Estimated by a model fitted to DFT

ML-predicted HSE06 run on rhombohedral LaAlO3 in R-3c, Ca substituting for La in the first coordination shell of Zn substituting for Al finished: binding energy for Ca_La(-1) + Zn_Al(+1) → Ca_La–Zn_Al(0) = 0.36 eV
estimated HSE06 run on β-Ga2O3, nearest-neighbor pair of an extra, interstitial oxygen atom and tellurium substituting for oxygen (remark: shallow levels aren't counted) finished: charge transition level (+4/+3) below the conduction band minimum = 3.27 eV